Estimates for ideal, clean interfaces

When a film of TbTe(100) on HgF2(100) is calculated with ML-estimated r²SCAN+rVV10 (remark: this method failed a lab check: work of separation), the work of separation is 3.2 J/m².

When a film of HoTe(100) on tetragonal PbTiO3(210) is calculated with ML-estimated r²SCAN+rVV10 (remark: this method failed a lab check: work of separation), the work of separation is 1.9 J/m².

When P-3m1 Ti2O(10-10) on Pm-3m TiTc(100) is calculated with ML-estimated r²SCAN+rVV10, the work of separation is 6.1 J/m².

We ran ML-estimated r²SCAN+rVV10 on a film of Mo3Al2C(110) on SiC2N4(110) (remark: this method failed a lab check: work of separation) and found that its work of separation is 1.1 J/m².

We ran ML-estimated r²SCAN+rVV10 on a film of Zr2N2S(0001) on SnO2(101) and found that its work of separation is 1.3 J/m².

When Pm-3m Ca3BiN(100) on Fm-3m LuN(100) is calculated with ML-estimated r²SCAN+rVV10, the work of separation is 1.1 J/m².

We ran ML-estimated r²SCAN+rVV10 on a film of AlInP2(001) [zincblende (100)] on KN3(112) and found that its work of separation is 0.5 J/m².

When a film of MgWO4(110) on ferroelectric orthorhombic HfO2(110) is calculated with ML-estimated r²SCAN+rVV10, the work of separation is 2.8 J/m².

When P-3m1 CaMg2N2(0001) on P63/mmc LaSeF(0001) is calculated with ML-estimated r²SCAN+rVV10, the work of separation is 0.6 J/m².

When a film of ScPt(111) on TaB2(0001) is calculated with ML-estimated r²SCAN+rVV10, the work of separation is 3.7 J/m².

When a film of cubic TaN(100) on LiGa(100) is calculated with ML-estimated r²SCAN+rVV10, the work of separation is 1.6 J/m².

We ran ML-estimated r²SCAN+rVV10 on Fm-3m Pd(111) on Fm-3m DyH2(111) and found that its work of separation is 3.3 J/m².

We ran ML-estimated r²SCAN+rVV10 on a film of PaIr3(111) on Ag2SO4(001) (remark: this method failed a lab check: work of separation) and found that its work of separation is 2.2 J/m².

When a film of LaRh(010) on Ta2Ni(110) is calculated with ML-estimated r²SCAN+rVV10, the work of separation is 3.2 J/m².

When a film of MoN(11-20) on AlGaN2(100) [wurtzite (11-20)] is calculated with ML-estimated r²SCAN+rVV10 (remark: this method failed a lab check: work of separation), the work of separation is 3.2 J/m².

We ran ML-estimated r²SCAN+rVV10 on a film of Ta2Si(112) on BaMg2As2(0001) (remark: this method failed a lab check: work of separation) and found that its work of separation is 1.8 J/m².